Estimates only: a machine-learned model predicted what each named method would give, and no value below is a calculation or measurement. Some random noise has been added.

ML-estimated HSE06 puts the complex binding energy (energy cost of separating the pair) for neutral pair from neutral constituents for a Cu interstitial defect neighboring a missing Si atom in zinc-blende GeSi (ordered alloy phase) at 2.9 eV.
Based on ML-estimated HSE06, the overall binding energy for the dopant-decorated vacancy AlSb3V in diamond cubic Si (Fd-3m) (remark: all defects neutral) is estimated at about 6.20 eV.
[ML-estimated HSE06] The interstitial binding energy (relative to the existing neutral cluster and a distant neutral interstitial, positive if bound) for a single Sn2V defect in diamond-cubic Ge (Fd-3m) with the C interstitial attached is 4.6 eV.
Property: interstitial trapping energy (energy before capture minus energy after, neutral charge states throughout); system: a cluster of three As substituted next to a vacancy in germanium (Ge) with a single Co interstitial attached; ML-estimated HSE06 value: 2.94 eV.
For the pair binding energy (positive if bound) for neutral pair from neutral constituents of a substitutional Mo atom complexed with the Mo interstitial in diamond cubic Si, ML-estimated HSE06 yields 1.9 eV.
The predicted E_b (positive = bound) for neutral pair from neutral constituents for a copper interstitial next to a fluorine interstitial (Cuᵢ–Fᵢ) in elemental silicon, using ML-estimated HSE06, is 0.81 eV.
Next is a vacancy with three C on neighbouring lattice sites in diamond-cubic Ge, where ML-estimated HSE06 puts the total association energy (energy released when the vacancy and all dopants come together, all species neutral) at 0.37 eV.
ML-estimated HSE06 predicts the pairing energy (energy cost of separating the pair) for neutral defects for the (Ca_Si–Ni_i) defect complex in zincblende SiGe (an ordered alloy) to be about 1.8 eV.
We consider Se on Ge's site next to interstitial Hf in zinc-blende SiGe (F-43m, an ordered alloy), for which the ML-estimated HSE06 binding energy for neutral pair from neutral constituents (positive means attraction) is 1.31 eV.
The ML-estimated HSE06 result for the total vacancy-dopant binding energy of the Se3PV complex in α-germanium (remark: all defects neutral) is 8.0 eV.
If ML-estimated HSE06 is used for the defect in diamond cubic Si (Fd-3m, #227) made by adding the O interstitial to a cluster of four Be substituted next to a vacancy, the resulting trapping energy (energy released when the neutral cluster binds one more neutral interstitial) is about 2.13 eV.
